A fitted model's guesses.

crystal & space group & functional & result \\
\hline
ullmannite-type BiIrSe & - & ML-HSE06 with spin-orbit coupling where it matters, averaged at 300 K, over all directions & ⟨mh*⟩ (HSE06) 0.4 m_0 \\
radium strontium telluride (RaSr2Te3) & P-3m1, #164 & ML-r²SCAN+rVV10 & effective mass (holes) 0.7 m_0 \\
Rb3GaV2O8 & P-3m1 & ML-r2SCAN meta-GGA & effective mass (holes) 4 m_0 \\
MnO(SO4) & P-1 & ML-r2SCAN meta-GGA & effective mass (holes) 1.3 m_0 \\
rubidium gold telluride (Rb3AuTe2) & R-3c, #167 & ML-r²SCAN+rVV10 & effective mass (holes) 5 m_0 \\
Ca3WO5Cl2 & Cmcm, #63 & ML-r2SCAN meta-GGA & effective mass (holes) 2.6 m_0 \\
Se2H4O2 & Pna21 & ML-r²SCAN+rVV10 & effective mass (holes) 2.2 m_0 \\
lithium indium fluoride (Li3InF6) & C2/c, #15 & ML-r2SCAN meta-GGA & effective mass (holes) 10 m_0 \\
Sr2CuGe2O7 & C2/c, #15 & ML-r2SCAN meta-GGA & effective mass (holes) 11 m_0 \\
BC2As & I-42d, #122 & ML-r2SCAN meta-GGA & effective mass (holes) 0.4 m_0 \\
PtGeF6 & C2/m, #12 & ML-r2SCAN meta-GGA & effective mass (holes) 13 m_0 \\
Li2SnTeO6 & Pnn2, #34 & ML-r²SCAN, averaged at 300 K, over all directions & mean hole effective mass mh* 4 m_0 \\